# Values estimated by a neural network for known or invented materials

| Crystal | Space group | System | Method | Remark | Result |
|---|---|---|---|---|---|
| C12H11N3O7 | #2 | - | ML-r²SCAN+rVV10 | - | hole mass 10.4 m_0 |
| Fe7Ni7B14Pt10 | #119 | - | ML-HSE | - | predicted E_gap 0.00 eV |
| TaRu on an a-Al2O3 substrate | - | - | ML-r²SCAN | a learned potential made the glass | W_sep (unrelaxed) 2.56 J/m^2 |
| NiHfTeO6 | I23 | - | ML-r²SCAN+U | - | hole mass 5.6 m_0 |
| face-centered cubic silver | - | S in dilute solid solution | ML-r²SCAN | - | solution enthalpy referenced to the pure solute element 0.40 eV |
| Na3LuY2P6S18 | #1 | - | ML-r²SCAN | - | electronic part of the relative permittivity at the r²SCAN level 4.76 |
| Rh7BeTaTh3 | #65 | - | ML-r²SCAN | - | B_0 164 GPa |
| Sr2GeMn | #11 | - | ML-r²SCAN | - | Drude plasma energy ħΩ_p 1.29 eV |
| GeS(100) [Pnma]/CaSnO3(001) [Pnma] interface | - | - | ML-r²SCAN+rVV10 with HSE06 band edges | - | band offset VBM(GeS) − VBM(CaSnO3) 3.09 eV |
| AgLa2Cl(110) | #123 | - | ML-r²SCAN | - | surface energy 0.64 J/m^2 |
| GaErO3 | #13 | - | ML-r²SCAN | - | lattice contribution to the thermal conductivity at room temperature (directional average, single isotope per element, r2SCAN + BTE) 6.4 W/(m K) |
| hafnium triselenide (HfSe3) | #11 | iridium substitutional on selenium | ML-r²SCAN+rVV10 with HSE06 band edges | further charges may be stable | charge-state transition level (+/0) referenced to the VBM 0.26 eV |
| LaSCl | P21/c | temperature: 300 | ML-r²SCAN+rVV10 | - | lattice contribution to the thermal conductivity at room temperature (directional average, single isotope per element, r2SCAN + BTE) 2.11 W/(m K) |
| Li2Ga2SnS2F8 | P-4m2 | - | ML-r²SCAN | - | hole mass 2.87 m_0 |
| GaAgGe2P4(010) | #7 | - | ML-r²SCAN+rVV10 | - | ionization energy 5.34 eV |
| AgBiSrSe3(011) | #63 | from the bulk band edges | ML-r²SCAN+rVV10 | - | ionization energy 5.43 eV |